ML estimates for known or invented materials (not simulated directly).

orthorhombic Ru3SiAs2 (1 0 1) surface [Pnma]; an ML model of the study of adsorption in HSE06 (starting from r²SCAN's structures); H adsorption energy (HSE06) -0.6 eV
orthorhombic Sc6IrGa2 (0 0 1) surface [Immm]; ML-RPBE; energy of nitrogen adsorption with the revised Perdew–Burke–Ernzerhof (RPBE) functional -2.6 eV
tetragonal Pt7AsSi2 (1 1 0) surface [I4/mmm]; an ML model of the study of adsorption in HSE06 (starting from r²SCAN's structures); N adsorption energy (HSE06) 0.8 eV
Ga5Ge2Bi [R-3m], (01-12) surface; ML-RPBE; energy of oxygen adsorption with the revised Perdew–Burke–Ernzerhof (RPBE) functional 0.2 eV